amorphous Si59La17Ti14Zr10 oxide was studied in ML-r2SCAN+rVV10 (remark: a learned potential made the glass), where its average cation coordination number equals 4.87.
Within ML-r2SCAN, Ag3Ni3Te8 [R-3m] is found to have a degree of spin polarization of the current of 27 %.
Ti40Mo21N30H9 glass (at.%, mass density 2.019 g cm⁻³) was studied in ML-r2SCAN+rVV10 (remark: a learned potential made the glass), where its average bond distance equals 2.240 Å.
Within ML-r2SCAN, a (114) slab of orthorhombic Ca3Mg9Zn2 [No. 71] is found to have an isotropic part of the surface stress tensor (positive for tension) of 0.36 N/m.
Within ML-r2SCAN+U and PBEsol+U, orthorhombic CdAlSbSe [No. 31] is found to have a magnitude of the hydrostatic piezoelectric strain constant of 0.68 pC/N.
Within ML-r2SCAN, orthorhombic LaRh3As [No. 63] is found to have a real part of the dielectric function at 633 nm of 0.2.
Within ML-r2SCAN, orthorhombic Ta3Nb4Ag8Sn3Mo [No. 47] is found to have a density ρ of 10.7 g/cc.
tetragonal SmCa2H7 [No. 92] was studied in ML-r2SCAN, where its wavenumber ν̃ of the most intense IR line equals 608 1/cm.